Estimated by a model fitted to DFT

When TlF(100) grown on NiSi3P4(100) is calculated with estimated r²SCAN+rVV10, the work of separation is 0.27 J/m². When hexagonal CdSe(10-10) grown on ZnWO4(110) is calculated with estimated r²SCAN+rVV10, the work of separation is 0.65 J/m². When Pd4Se(100) grown on AlP(100) is calculated with estimated r²SCAN+rVV10 (remark: this method failed a lab check: work of separation), the work of separation is 3.7 J/m². We ran estimated r²SCAN+rVV10 on Ag(100) grown on KLuS2(10-14) (remark: this method failed a lab check: work of separation) and found that its work of separation is 0.65 J/m².